Estimates, from a fitted model

Columns: ML-estimated a lattice parameter [Å]; ML-estimated Youngs modulus [GPa]; ML-estimated total thermal conductivity [W/(m K)]; ML-estimated volume per atom [Å³]; ML-estimated bulk modulus B [GPa]
Cl12Er7Mn (No. 148), 11.4 41.5 1.12 26.2 32
Nb4Pd2Se (Fd-3m), 11.1 165 5.3 16.81 190
Rb2NaBiBr6 (No. 87), 10.8 20.5 0.347 35.9 16
Dy0.92Gd0.08 (No. 194), 5.38 60 6.9 31.4 42
PrMn4Sn8 (No. 139), 7.6 97 7.2 21.2 64
Li2NiCuS6N6 (No. 225), 8.3 41.9 2.54 16.60 31
CoFRbS (P4/nmm), 4.07 54 2.03 20.2 37
Si0.948Al0.0614Ga0.0026O2H0.018 (P42/mnm), 4.33 463 32.2 8.16 290
MgW2C (No. 194), 3.07 257 27.1 13.24 220
Pt0.84Fe0.16 (No. 225), 4.90 229 21.0 14.70 260
Ce10Si7.9Ge0.1O3 (P6/mmm), 7.6 120 1.91 22.2 90
Ag3SiSm (No. 221), 5.61 104 16.6 19.18 90
ZrAg3 (No. 194), 4.98 112 34.8 18.07 110
SbP (No. 166), 4.03 80 16.1 23.6 46
Ba0.021Sr0.3Ca0.279MoPb0.4O4 (No. 88), 5.37 81 1.87 14.27 73
MgNO3 (No. 167), 5.41 92 4.08 10.61 61
Ce0.46Ca0.54Sn3 (No. 221), 4.89 65 18.1 26.4 52
Zr0.9Nb0.1Cu2Ga (Fm-3m), 6.7 156 21.7 14.78 130
Rb2I6O (No. 225), 10.5 13.5 0.445 39.4 13
Al9Rb10H25 (No. 193), 7.9 24.1 2.62 18.98 15
ScPt4Sn (No. 216), 7.6 189 8.4 16.58 200
AlTe (No. 140), 6.4 43.5 3.60 28.0 29
Ge2Br (No. 139), 5.32 35.6 2.54 26.3 25
MoAsSe2 (Fm-3m), 5.63 76 4.68 21.1 47